Estimates from a network trained on simulations for materials that may not exist.

| Crystal | Symmetry | Case | Method | Remark | Result |
|---|---|---|---|---|---|
| NaIrGe | Pnma, #62 | - | ML-r²SCAN | - | incompressibility 101 GPa |
| Ge/Si0.375Ge0.625 on GaAs(001) | - | - | ML-HSE06 + SOC | this method failed a lab check | conduction band offset ΔE$_{c}$ (positive if lower in the first layer) -0.14 eV |
| CaScRh$_{4}$ | F$\bar{4}$3m, #216 | paired Rh-on-Ca and Ca-on-Rh antisites, charge: 0 | ML-r²SCAN | - | energy cost of swapping two nearby atoms 2.37 eV |
| Fr$_{2}$CuPd$_{6}$O$_{9}$ | R$\bar{3}$m, #166 | - | ML-r²SCAN | - | formation energy per atom -0.81 eV per atom |
| melt-quenched amorphous Si$_{25.5}$Sr$_{5.7}$Ca$_{5.3}$B$_4$O$_{42.9}$N$_{16.7}$ | - | - | ML-r²SCAN | a learned potential made the glass | low-frequency dielectric constant 7.8 |
| MgZrSe3 | R-3 | (11-20) surface | ML-r²SCAN | - | γ$_{surf}$ 0.50 J/m^2 |
| ZrB12 on Ge(001) | - | - | ML-r2SCAN with HSE06 band edges | this method failed a lab check | n-SBH 0.50 eV |
| Ta$_{2}$Nb$_{2}$Ru | I4/mmm, #139 | - | ML-r²SCAN | - | shear modulus G 84 GPa |